Compound	Space group	Functional	Remark	Result
Pm-3m SmRh(111) on R-3m Sb2Te2Se(0001)	-	ML-r²SCAN+rVV10 with HSE06 band edges	this method failed a lab check; 4f levels left out	electron barrier -0.10 eV
tetragonal Mg$_{4}$IrGa	I422, no. 97	ML-r2SCAN	-	energy of formation -0.31 eV per atom